Approximate values: calculated results with some random noise added.

Density functional theory with approximate r2SCAN (VASP, relaxed, k points: 4) puts the segregation energy relative to the bulk for Si$_{0.5}$Ge$_{0.5}$ contacted by amorphous Ti$_{0.50}$(Si,Ge)0.50 (sample 2) with P in place of Ge at site 1 of plane 2 (neighboring atoms: 2 Ge, 2 Si) at about -0.58 eV.
The segregation energy relative to the bulk for a substitutional aluminum impurity at the amorphous-Ti$_{0.50}$Si$_{0.50}$-on-Si contact (sample 1, atomic plane 3, Si site 4, first shell of 1 Ti and 4 Si), according to approximate HSE06 + spin-orbit coupling, is -1.1 eV.
Here the segregation energy relative to the bulk for wide sample 6 of the C-doped a-Ti$_{0.50}$(Si,Ge)0.50/Si$_{0.5}$Ge$_{0.5}$ contact stack (dopant on Ge site 24 of the film, coordination shell of 7 Ti) is given by approximate HSE06 + spin-orbit coupling as -0.53 eV.
For silicon contacted by amorphous Mo$_{0.33}$Si$_{0.67}$ (sample 4) with In in place of Si at site 1 of plane 5 (4 neighboring Si atoms), approximate HSE06 + spin-orbit coupling gives the segregation energy relative to the bulk as -0.15 eV.
In this work, the segregation energy relative to the bulk for a substitutional aluminum impurity at the amorphous-Ti$_{0.50}$Si$_{0.50}$-on-Si contact (sample 6, atomic plane 1, Si site 3, first shell of 4 Ti and 2 Si) at the approximate HSE06 (VASP, unrelaxed) level is about -1.10 eV.
For silicon contacted by amorphous Pt$_{0.50}$Si$_{0.50}$ (sample 2) with P in place of Si at site 4 of plane 2 (4 neighboring Si atoms), approximate r2SCAN (VASP, unrelaxed) gives the segregation energy relative to the bulk as about -0.8 eV.
For P for Si in plane 3 (site 1, with 4 Si as neighbours) at a contact of amorphous Ti0.50Si0.50 on Si, sample 14, the segregation energy relative to the bulk expected from approximate HSE06 (VASP, unrelaxed, k points: 2) is -0.1 eV.
For substitutional C on Si site 2 (3 Ni and 2 Si neighbors) in the film of the amorphous Ni$_{0.50}$Si$_{0.50}$/Si contact (sample 3), the approximate r2SCAN (VASP, relaxed, force limit: 0.015) segregation energy relative to the bulk is 0.2 eV.
